Estimated by a model fitted to DFT

formula, theory, remark, work of separation [J/m2]
P63/mmc Ho(10-10) on P4/mmm BaNb4O6(001), surrogate r²SCAN+rVV10, -, 2.6
cubic La (100) on top of trigonal Si3N4 (10-10), surrogate r²SCAN+rVV10, this method failed a lab check: work of separation, 3
cubic La (100) on top of hexagonal YGa2 (0001), surrogate r²SCAN+rVV10, -, 2.9
cubic SrHg (110) on top of cubic Pt (111), surrogate r²SCAN+rVV10, -, 3.1
cubic Mg2Ge (111) on top of cubic Ge (110), surrogate r²SCAN+rVV10, -, 1
tetragonal SnF4 (001) on top of cubic PtP2 (100), surrogate r²SCAN+rVV10, -, 0.7
Fm-3m Au(111) on P63/mmc AuSn(0001), surrogate r²SCAN+rVV10, -, 1.9
cubic Nb (110) on top of SnSe (100) [Pnma], surrogate r²SCAN+rVV10, this method failed a lab check: work of separation, 2.2